Estimated by a model fitted to DFT

Within estimated r2SCAN+rVV10, the tetragonal InBi (001)/tetragonal TaAs (001) interface is found to have a separation work of 1.77 J m-2.

the cubic InP (110)/orthorhombic LaLuO₃ (100) interface was studied in estimated r2SCAN+rVV10, where its separation work equals 1.37 J m-2.